* MgAu2F8 in P21/c, O on F's site: ML-r²SCAN with HSE06 band edges (remark: further charges may be stable) ε(-1/0) − Ev 3.7 eV
* GeSi8C9 in P63cm, H at an interstitial site (H_i): ML-r²SCAN with HSE06 band edges (remark: further charges may be stable) ε(-1/0) − Ev 2.1 eV
* Ga2TeS2 in I41md, Au dopant on a Te site: ML-HSE06 (remark: further charges may be stable) ε(-1/0) − Ev 1.2 eV
* ZrNiSn in F-43m, Cr substitutional on Sn (Cr_Sn): ML-r²SCAN with HSE06 band edges (remark: further charges may be stable) ε(-1/0) − Ev 0.4 eV
* alpha-BiTaO4, Cr substitutional on Ta (Cr_Ta): ML-r²SCAN with HSE06 band edges (remark: further charges may be stable) ε(-1/0) − Ev 1.9 eV
* Si2Se3S in Cm, F substitutional on S (F_S): ML-HSE06 (remark: further charges may be stable) ε(-1/0) − Ev 2.0 eV
* Cu2ZnSiSe2S2 in C2, Li substitutional on Zn (Li_Zn): ML-HSE06 (remark: further charges may be stable) ε(-1/0) − Ev 0.1 eV
* Na3SrBiO5 in C2/m, O vacancy defect (Vac_O): ML-r²SCAN+rVV10 with HSE06 band edges (remark: further charges may be stable) ε(-1/0) − Ev 2.7 eV